{"formula": "OsZr/SiO2 interface", "xc": "ML-r2SCAN", "remark": "a learned potential made the glass", "work per unit area to separate the interface without relaxation [J/m^2]": 2.28}
{"formula": "tetragonal Pd2US4", "sg": "I4_1/a", "xc": "ML-QSGW", "estimated bandgap [eV]": 1.66}
{"formula": "Ti8Al2In2Te17", "sg": "I-4m2", "case": "(116) surface", "xc": "ML-RPBE", "S adsorption energy (RPBE) [eV]": -1.18}
{"formula": "single-layer SnO supported on Mo(110)", "xc": "ML-r²SCAN+rVV10 with HSE06 band edges", "remark": "this method failed a lab check", "Schottky barrier to the conduction band [eV]": 1.77}